ML estimates for real and hypothetical materials (not simulated directly):

Crystal, Functional, Remark, Predicted energy gap including band tails [eV]
amorphous Si0.71La0.19Ti0.1O1.905, ML-HSE06, a learned potential made the glass, 4.99
amorphous S60La40 oxynitride with 5% N, ML-HSE06, a learned potential made the glass, 5.11